In place of calculations or measurements, all entries below give a machine-learned model's estimate of what the named method would yield. Some random noise has been added.

Within ML-predicted DFT-HSE06, the binding energy of the complex (neutral defects, energy cost of separating the pair) for a nearest-neighbor Ti_{i}–Ti_{i} pair in zircon-type hafnium orthosilicate comes to 0.55 eV.
When the Ni–Pt complex (Ni(i)–Pt(C)) in cubic diamond (carbon) is treated with ML-predicted DFT-HSE06, the pairing energy for neutral defects (> 0 is attractive) is 4.6 eV.
System: a defect pair in MoS2 monolayer with As at a site normally held by S next to As substituting for S; functional: ML-predicted DFT-HSE06; pair dissociation energy (energy needed to split the neutral pair into isolated neutral defects): 0.5 eV.
Within the ML-predicted DFT-HSE06 approximation, the binding energy Eb for neutral pair from neutral constituents (positive if bound) for Br incorporated on the As sublattice neighboring Ca incorporated on the Ga sublattice in zinc-blende GaAs takes the value about 2.4 eV.
The ML-predicted DFT-HSE06 number for the pairing energy (neutral defects, energy released on pairing) of the chlorine-gallium pair (ClO–GaCu) in Cu2O (red copper oxide) (#224) is about 1.09 eV.
Result for the Si–Co complex (Si_O–Co_i) in A-lanthanum sesquioxide, ML-predicted DFT-HSE06 level, binding energy (positive if they attract) (between neutral defects): about 3.4 eV.
